Estimates for ideal, clean interfaces

tetragonal SrTiN2(001)/B1 LiF(100) was studied in ML-r²SCAN+rVV10, where its ideal work of separation equals 0.6 J m⁻².

Within ML-r²SCAN+rVV10, orthorhombic perovskite NaMgF3(001)/orthorhombic Gd3NbO7(100) is found to have an ideal work of separation of 1.5 J m⁻².

hexagonal Ti2InN(0001)/cubic HoTl(111) was studied in ML-r²SCAN+rVV10, where its ideal work of separation equals 3 J m⁻².

delafossite PtCoO2(0001)/hexagonal Cd(0001) was studied in ML-r²SCAN+rVV10, where its ideal work of separation equals 3.6 J m⁻².

Within ML-r²SCAN+rVV10, CuAu(101) on Al2O3(01−12) (corundum structure) (remark: this method failed a lab check: a work of adhesion's change between two substrates) is found to have an ideal work of separation of 0.9 J m⁻².

cubic GaP(111)A/trigonal Mg3Sb2(0001) was studied in ML-r²SCAN+rVV10, where its ideal work of separation equals 1.2 J m⁻².

hexagonal Ti(0001)/tetragonal Hf2Ge(112) was studied in ML-r²SCAN+rVV10, where its ideal work of separation equals 4 J m⁻².

Pa-3 PdSb2(100) on P63mc CdS(10-10) was studied in ML-r²SCAN+rVV10 (remark: this method failed a lab check: work of separation), where its ideal work of separation equals 0.6 J m⁻².

Within ML-r²SCAN+rVV10, Fm-3m TaN(100) on Fm-3m ThP(100) is found to have an ideal work of separation of 1.4 J m⁻².

cubic CdS(110)/tetragonal Ba2CaWO6(110) was studied in ML-r²SCAN+rVV10, where its ideal work of separation equals 0.9 J m⁻².

Within ML-r²SCAN+rVV10, K(110)/scheelite-type CaWO4(001) (remark: this method failed a lab check: a work of adhesion's change between two substrates) is found to have an ideal work of separation of 0.6 J m⁻².

Within ML-r²SCAN+rVV10, Fm-3m NaCl(100) on Fd-3m ZnFe2O4(100) is found to have an ideal work of separation of 0.6 J m⁻².

Within ML-r²SCAN+rVV10, hexagonal Ta4AlC3(0001)/trigonal Tm2O2S(0001) (remark: this method failed a lab check: work of separation) is found to have an ideal work of separation of 2.4 J m⁻².

Ce(111)/rhombohedral perovskite-type LaAlO3(10−10) was studied in ML-r²SCAN+rVV10 (remark: this method failed a lab check: a work of adhesion's change between two substrates), where its ideal work of separation equals 1.9 J m⁻².

Within ML-r²SCAN+rVV10, R-3m KSmS2(0001) on Fd-3m ZnAl2S4(111) is found to have an ideal work of separation of 0.9 J m⁻².

Within ML-r²SCAN+rVV10, Ca(001)/rock salt-type NaCl(110) (remark: this method failed a lab check: a work of adhesion's change between two substrates) is found to have an ideal work of separation of 0.5 J m⁻².

cubic LaZn(110)/hexagonal BeO(11-20) was studied in ML-r²SCAN+rVV10 (remark: this method failed a lab check: work of separation), where its ideal work of separation equals 0.8 J m⁻².

Within ML-r²SCAN+rVV10, R-3m PdCoO2(0001) on P-3m1 La2O2S(01-11) (remark: this method failed a lab check: work of separation) is found to have an ideal work of separation of 2 J m⁻².

Ca(111)/Ga2O3(11−20) (corundum type) was studied in ML-r²SCAN+rVV10 (remark: this method failed a lab check: a work of adhesion's change between two substrates), where its ideal work of separation equals 3 J m⁻².

tetragonal Ni3P(110)/cubic TmAu(111) was studied in ML-r²SCAN+rVV10, where its ideal work of separation equals 2.8 J m⁻².

Within ML-r²SCAN+rVV10, hexagonal MoP(10-10)/tetragonal Ba2ZnN2(001) (remark: this method failed a lab check: work of separation) is found to have an ideal work of separation of 1.2 J m⁻².

P63/mmc Be(10-11) on Pm-3m HoHg(111) was studied in ML-r²SCAN+rVV10, where its ideal work of separation equals 2.4 J m⁻².

rhombohedral Ni3Se2(10-11)/trigonal PtS2(0001) was studied in ML-r²SCAN+rVV10 (remark: this method failed a lab check: work of separation), where its ideal work of separation equals 0.7 J m⁻².

Within ML-r²SCAN+rVV10, body-centered cubic Na(110)/cubic LaPt2(100) is found to have an ideal work of separation of 1.2 J m⁻².